1. CaAg₂Bi₁₅WS₂₈ [I4̄2d, #122]: ML-r2SCAN+rVV10, quasi-harmonic to first order mean linear thermal expansion coefficient at 300 K from r2SCAN 14 ×10⁻⁶ K⁻¹
2. Mg₆Mn₇ [R3̄m, #166], (112̄6) surface plane: ML-r²SCAN work function φ 3.7 eV
3. ML InSe/As(011̄2): ML-r2SCAN+rVV10 unrelaxed work of adhesion 0.3 J m⁻²
4. Zr3Sn [Cmcm], Sn and Zr on each other's sites, charge: 0: ML-r²SCAN swap energy ΔE_swap for two nearby atoms 1.7 eV
5. AlVMoO6 [Cmmm], (001) surface: an ML model of the study of adsorption in HSE06 (starting from r2SCAN's structures) ΔE_S* (HSE06) 0.3 eV
6. SnPoO₄ [Cmmm, #65], neutral point defect V_O, under oxygen-rich conditions: ML-r²SCAN E_f 3.1 eV
7. YAgSe₂ [P2₁2₁2₁, #19], point defect F_Se, defect formation energy minimized over growth conditions: ML-r2SCAN with HSE06 band edges (remark: further charges may be stable) E_form (EF at midgap) 1.7 eV
8. K₄Rb₂Na₂InCl₉ [P1̄, #2]: ML-r2SCAN+rVV10 mh 7 m_e
9. Cs21KIn3B7S26 [Imm2]: ML-r2SCAN+rVV10 bulk modulus B 19 GPa
10. BaAl₂Si₂ [I4/mmm, #139]: ML-r²SCAN electrical resistivity at 300 K 41 micro-ohm cm
11. CuZn(110) on Sc2Si2O7(110) (thortveitite structure): ML-r2SCAN+rVV10 with HSE06 band edges n-type barrier height 1.9 eV
12. Ag(111) on top of Y₂Si₂O₇(111): ML-r2SCAN+rVV10 with HSE06 band edges n-type barrier height 2.7 eV